Every entry in this file is a machine-learned estimate of what the listed functional would return, not a calculated or measured result. Some random noise has been added.

Note that the ML-r2SCAN+rVV10 relaxed separation work (lower of the values for leaving the impurity on the film or on the substrate) for the gold (111)/Ta-terminated ditantalum nitride (0001) junction incorporating O impurities at 1.2e15 cm⁻² (remark: this method has passed no lab check, and failed one on pairs that react) is about 0.62 J m⁻².
Next is an overlayer of osmium (0001) on dinickel silicide (210) with 5.6e14 atoms/cm² of Zr at the buried interface (remark: not checked against measurements), where ML-r2SCAN puts the relaxed work of adhesion at 3.03 J m⁻².
We consider CuAu (101) on molybdenum dioxide (-101) with a sheet density of 9.2e14 H atoms per cm² where the two meet (remark: this method has passed no lab check, and failed one on pairs that react), for which the ML-r2SCAN+rVV10 work of separation is about 0.4 J m⁻².
Applied to an interface holding 6.9e14 Mg atoms per square centimetre between silver (001) and tantalum disilicide (11-21) (remark: this method has passed no lab check, and failed one on pairs that react), ML-r2SCAN+rVV10 gives the separation energy per unit area (after relaxation, impurity kept on the side that minimizes the energy) as 2.3 J m⁻².
The ML-r2SCAN+rVV10 result for the impurity-modified work of separation of the interface between lead (001) and lithium niobate (11-20) containing 1.3e15 atoms/cm² of H (remark: this method failed a lab check: a work of adhesion's change between two substrates) is 0.46 J m⁻².
At the ML-r2SCAN level, the separation energy per unit area (after relaxation, impurity kept on the side that minimizes the energy) for potassium (110) in contact with Hf-terminated hafnium diboride (0001) across an interface containing 6.3 atoms/nm² of Cl (remark: not checked against measurements) is 0.60 J m⁻².
For a layer of tin (100) on a substrate of V-terminated SrVO3 (001) with 8.2 atoms of Cl per square nanometre sandwiched between them (remark: not checked against measurements), the ML-r2SCAN relaxed interfacial work of separation is 0.5 J m⁻².
